At the ML-HSE06+SOC level, In0.875Ga0.125As/InP on In0.125Al0.875Sb(001) (remark: this method failed a lab check) shows an electron barrier from the first layer into the second of 0.48 eV. According to ML-r2SCAN+U, monoclinic Ca₃Nd₂Sb₄O₁₂ in No. 6 has a hole mass of 1.14 m_e. At the ML-DFT (r2SCAN) level, a (01-12)-oriented rhombohedral LaKO₂ surface in No. 166 shows an ionization potential of 3.42 eV. At the ML-DFT (r2SCAN) level, amorphous Fe36Si35B29 (remark: a learned potential made the glass) shows a formation energy of 0.05 eV/atom. According to ML-r2SCAN+rVV10, Ca3P2 in I-42d has a static permittivity of 16.5. At the ML-HSE06+SOC level, the junction between In₀.₃₇₅Ga₀.₆₂₅As₀.₄₃₇₅Sb₀.₅₆₂₅ and GaSb (substrate: Hg₀.₂₅Cd₀.₇₅Se(110)) (remark: this method failed a lab check) shows an electron barrier from the first layer into the second of 0.53 eV. According to ML-DFT (r2SCAN), a (0 0 1)-oriented monoclinic Sc₆N₅ surface in No. 12 has a work function of 3.85 eV. According to ML-r2SCAN+rVV10 with HSE06 band edges, Fm-3m NaCl(110) on Cc Cu2SiS3(010) has a valence offset (film less substrate) of -3.47 eV. According to ML-r2SCAN+rVV10, amorphous In54Zn24W22 oxide (remark: a learned potential made the glass) has a density of 6.76 g/cm³. At the ML-r2SCAN on a learned potential's paths level, interstitial Se diffusion in monoclinic La₁₁Se₁₁S₄ in No. 5 (path: the easiest) shows a migration barrier of 0.75 eV. According to ML-hybrid DFT (HSE06), monoclinic Sr₈Ca₇CrO₁₆ in No. 8 has an electronic permittivity of 3.43. At the ML-DFT (r2SCAN) level, monoclinic MgTi₈In₃ in No. 6 shows a plasma frequency of 1.49 eV.